Estimates from a network trained on simulations for possibly hypothetical materials.

ordered Mg$_{0.2}$Hg$_{0.8}$S [#156], vacancy on the Hg sublattice, under the most favorable growth conditions for the defect; ML-r²SCAN with HSE06 band edges (remark: further charges may be stable); defect formation energy at mid-gap: 1.38 eV
platinum (111) bonded to W-terminated ditungsten boride (001); ML-r²SCAN+rVV10 (remark: this method failed a lab check); work of separation: 5.93 J m⁻²
LuHoGaSbO$_{7}$ [#15]; ML-r2SCAN meta-GGA; shear elastic modulus: 89 GPa
BaPu(PO4)2 [C2/m]; ML-r²SCAN+U (remark: without LO-TO splitting); ω$_{max}$(Γ): 1142 1/cm
LaYMnIn3N7 [R-3m], magnesium atom occupying an yttrium lattice site (MgY); ML-r²SCAN with HSE06 band edges (remark: further charges may be stable); (0/1-) charge transition level above the VBM: 0.17 eV
barium cadmium mercury oxide Ba$_{3}$Cd$_{4}$Hg$_{6}$O$_{10}$ [#173]; ML-r²SCANh; static dielectric constant ε$_{0}$: 11.9
Ruddlesden–Popper Sr$_{4}$Ti$_{3}$O$_{10}$; ML-r²SCAN+U+rVV10; estimated bandgap energy: 2.37 eV
Co$_{2}$Al$_{9}$ (001)/TaIr$_{3}$ (100) stack; ML-r²SCAN+rVV10 (remark: this method failed a lab check); work of separation: 5.83 J m⁻²
2L-TaNi$_{2}$Se$_{2}$; ML-r²SCAN+rVV10 (remark: this method failed a lab check); work of separation: 0.369 J m⁻²
Na$_{2}$Sc$_{3}$Co$_{2}$Te$_{3}$Pt$_{2}$ [#160], (10$\bar{1}$1) facet; ML-r²SCAN+rVV10; surface energy γ: 0.97 J m⁻²
sodium in aluminum at 850 K; ML-r2SCAN meta-GGA; grain-boundary segregation free energy ΔG$_{seg}$: -0.76 eV
intermetallic Mn$_{2}$Pt$_{9}$Pd [#123]; ML-r2SCAN meta-GGA; shear elastic modulus: 83 GPa
NiRhBO$_{5}$ [#9], (010) facet; ML-r2SCAN meta-GGA; surface energy γ: 1.16 J m⁻²
intermetallic ZrPd$_{2}$Au$_{6}$ [#12]; ML-r2SCAN meta-GGA; electrical resistivity at 300 K: 16.2 micro-ohm cm
amorphous Hf33Ge27P40; ML-r²SCAN+rVV10 (remark: a learned potential made the glass); mass density (ρ): 8.33 g cm⁻³
CaSc$_{9}$ZrO$_{15}$(BO$_{3}$) [#176], (10$\bar{1}$0) facet, from the bulk band edges; ML-HSE06 hybrid DFT; ionization potential: 7.50 eV
indium arsenide/Hg$_{0.125}$Zn$_{0.6875}$Cd$_{0.0625}$Mg$_{0.125}$S$_{0.9375}$Se$_{0.0625}$ interface grown on GaAs(001); ML-HSE06 + spin-orbit coupling (remark: this method failed a lab check); band offset VBM(InAs) − VBM(Hg$_{0.125}$Zn$_{0.6875}$Cd$_{0.0625}$Mg$_{0.125}$S$_{0.9375}$Se$_{0.0625}$): 1.60 eV
β-Al$_{1.25}$In$_{0.5}$Ga$_{0.25}$O$_{3}$/β-Ga$_{2}$O$_{3}$ interface grown on β-Al$_{0.25}$Ga$_{1.75}$O$_{3}$(001); an ML model of a dielectric-dependent hybrid + spin-orbit coupling (remark: this method failed a lab check); band offset VBM(β-Al$_{1.25}$In$_{0.5}$Ga$_{0.25}$O$_{3}$) − VBM(β-Ga$_{2}$O$_{3}$): -0.08 eV
Hf2Zn5Ge2O13 [P-1]; ML-r²SCAN+rVV10; shear elastic modulus: 56 GPa
Al$_{0.79}$La$_{0.21}$O$_{1.5}$ glass; ML-r²SCAN+rVV10 (remark: a learned potential made the glass); formation energy relative to the pure elements: -3.36 eV/atom
C$_{6}$H$_{8}$N$_{2}$S$_{4}$ [#14], N-on-C antisite; ML-r²SCAN with HSE06 band edges (remark: further charges may be stable); (1+/0) charge transition level above the VBM: 1.02 eV
CaGeN$_{2}$ [#88]; ML-HSE06 hybrid DFT; ion-clamped dielectric constant: 4.88
monolayer titanium trisulfide/zirconium silicon sulfide; ML-r²SCAN+rVV10 with HSE06 band edges (remark: this method failed a lab check); Φ$_{Bn}$: 0.33 eV
Zr3Be2Ga3 [P63/mcm], (10-10) surface; ML-r2SCAN meta-GGA; electron work function: 4.26 eV